These calculated values have been blurred a little, so none is exact.

What does approximate HSE06 give for the association energy (neutral defects, positive means attraction) of the Ca-vacancy pair (Ca_Hf–V_O) in monoclinic hafnium oxide (P2₁/c) (remark: the host may rearrange around Ca_Hf(0))? 7.3 eV.
For a system consisting of Sn on C's site next to interstitial C in C (Fd-3m) (remark: Sn_C–C_i(0) may not be converged), the approximate HSE06 association energy (neutral defects, positive means attraction) is about 2.2 eV.
Our approximate HSE06 estimate of the migration barrier for 3D diffusion for Alᵢ diffusion in zinc-blende boron arsenide (F-43m, q=+1) (remark: In r2SCAN a form with the displaced host atom further from the guest, or the host further rearranged, lies up to 0.7 eV below the lowest compact form) is 0.7 eV.
Property: ΔE relative to the closest pair (lowest found, q = 0, d = 3.56 Å); system: Al on Si's site next to F on O's site in ZrSiO4 (I41/amd); approximate r²SCAN value: about 0.5 eV.
Modelling the F-vacancy pair (F_O–V_O) in β-gallium oxide with approximate PBE0, one finds that the transition level ε(+3/+1) measured from the VBM is about 2.60 eV.
Approximate HSE06 | O-vacancy-assisted migration of O-site F in monoclinic hafnium oxide (P2₁/c, q=+1) | energy of the highest saddle point for an impurity jump | 2.4 eV
Approximate r²SCAN | Ga-doped hcp-Co at 750 K | E_seg at the most stable site | -0.29 eV
System: a-Ti₀.₅₀Si₀.₅₀/Si interface model 5 with B_Si in plane 5 (site 1, 4 Si in the first shell); functional: approximate r2SCAN (VASP, relaxed, k points: 4); E_seg relative to the bulk: -0.54 eV.
The approximate HSE06 number for the transition level ε(+1/0) measured from the VBM of the Mg-Sr pair (Mg_Hf–Sr_Hf) in monoclinic hafnium oxide (P2₁/c) (remark: the host may rearrange around Mg_Hf–Sr_Hf(+1); a lower state of Mg_Hf–Sr_Hf(+1) may be missing; the host may rearrange around Mg_Hf–Sr_Hf(0)) is 0.6 eV.
The entry for Te at a substitutional site (Te_Si) in diamond cubic silicon records the approximate r²SCAN transition level ε(+1/0) measured from the VBM as about 1.1 eV.
For ML palladium disulfide contacted by tantalum nitride (100) (remark: the sheet didn't stay whole), the approximate r2SCAN+rVV10 unrelaxed work of separation W_sep is about 4.1 J/m².
For the ΔE relative to the closest pair (lowest found, q = +1, d = 4.52 Å) of the Sb–vacancy pair (E center) (Sb_Si–V_Si) in c-silicon, approximate r²SCAN yields about 0.96 eV.
At the approximate HSE06 level, the migration barrier for 3D diffusion for Ta migration by the interstitial mechanism in Y2O3 (Ia-3, bixbyite, charge +2, unpaired electrons: 3) (remark: If the spin changes on the way, to 1 unpaired electrons, the barrier in r2SCAN could be as low as 2.12 eV; If the spin changes on the way, to 1 unpaired electrons, the barrier in HSE06 could be as low as 2.26 eV) is about 2.66 eV.
Q: What is the approximate HSE06 energy of an interstitial at the interface relative to the main interface site for interstitial Na at the Si/Si₀.₇₅Ge₀.₂₅(001) interface (1.66 x 10^14 cm^-2) (remark: the alloy is an ordered stand-in)? A: -0.05 eV.
Evaluating the Schottky barrier Φn for ML palladium disulfide contacted by platinum ditelluride (remark: this method failed a lab check: a barrier's change between two contacts, against spectra) with approximate r2SCAN+rVV10 with HSE06 band edges gives about 0.80 eV.
Question: For the indium monoselenide (0001) [P-6m2]/Gd₃BiO₃(20-1) interface, what is the work of separation in approximate r2SCAN+rVV10? Answer: 1.01 J/m².
Estimated association energy ((C_Si–Hf_Si) (q = -3) formed from C_Si (q = -2) + Hf_Si (q = -1), positive means attraction) for the C-Hf pair (C_Si–Hf_Si) in beta-silicon nitride (approximate PBE0): about 2.3 eV.
